Rough figures, taken from calculations and perturbed at random

* beta-Si3N4 in P63/m, C on N's site next to Hf on Si's site: approximate HSE06 transition level above valence band (+1/0) 0.7 eV
* low quartz (SiO2), complex formed by the O self-interstitial and the O self-interstitial: approximate HSE06 transition level above valence band (0/-1) 3.9 eV
* anatase TiO2 in I41/amd, Al on Ti's site next to Nb on Ti's site: approximate HSE06 (remark: the host may rearrange around Al_Ti–Nb_Ti(+2)) transition level above valence band (+2/+1) 0.11 eV
* monoclinic Ga2O3, complex formed by Be at the Ga position and Sn at the Ga position: approximate HSE06 transition level above valence band (+1/0) 1.05 eV
* 4H-SiC, Be at the Si position: approximate HSE06 transition level above valence band (0/-1) 0.55 eV
* zircon-type ZrSiO4, complex formed by Al at the Si position and Al at the Si position: approximate HSE06 transition level above valence band (0/-2) 1.08 eV
* m-ZrO2, complex formed by Ge at the Zr position and Ti at the Zr position: approximate HSE06 transition level above valence band (+1/0) -0.19 eV
* diamond (C), complex formed by substitutional B and substitutional Si: approximate HSE06 transition level above valence band (+1/0) 0.27 eV
* ZrHfO4 in Pc, no. 7, complex formed by Ti at the Hf position and an interstitial H atom, compositionally ordered alloy: approximate HSE06 transition level above valence band (+1/0) 2.75 eV
* bixbyite In2O3 in Ia-3, no. 206, complex formed by Zr at the In position and an In-site vacancy: approximate HSE06 (remark: Zr_In–v_In(+2) can rearrange into a lower defect; the host may rearrange around Zr_In–v_In(+2); the host may rearrange around Zr_In–v_In(+1)) transition level above valence band (+2/+1) 0.44 eV
* monoclinic HfO2, Al at the Hf position: approximate HSE06 (remark: the host may rearrange around Al_Hf(+1)) transition level above valence band (+1/0) -0.15 eV
* AlN, complex formed by Zr at the Al position and an Al-site vacancy: approximate HSE06 transition level above valence band (+1/0) 1.55 eV
* ZnGaInO4 in P2/m, no. 10, N at the O position, compositionally ordered alloy: approximate HSE06 (remark: N_O(+4) may not be converged) transition level above valence band (+4/0) 0.95 eV
* alpha-quartz GeO2 in P3121, P on Ge's site next to Y on Ge's site: approximate HSE06 transition level above valence band (+1/0) 0.75 eV
* C-type Sc2O3, complex formed by N at the O position and Zr at the Sc position: approximate HSE06 (remark: N_O–Zr_Sc(+5) has rearranged away from the named sites; N_O–Zr_Sc(+5) may not be converged) transition level above valence band (+5/+3) 0.5 eV
* GaN, complex formed by Fe at the Ga position and Sc at the Ga position: approximate HSE06 transition level above valence band (+1/0) 0.35 eV
* Ge, complex formed by substitutional As and a monovacancy: approximate HSE06 transition level above valence band (-1/-2) 0.73 eV
* 2H-WSe2 in P63/mmc, P on Se's site next to Ta on W's site: approximate HSE06 transition level above valence band (-1/-2) 0.09 eV
* zircon-type HfSiO4, complex formed by P at the Si position and a Hf-site vacancy: approximate HSE06 (remark: P_Si–v_Hf(-5) may not be converged; P_Si–v_Hf can rearrange into a lower defect) transition level above valence band (-3/-5) 6.47 eV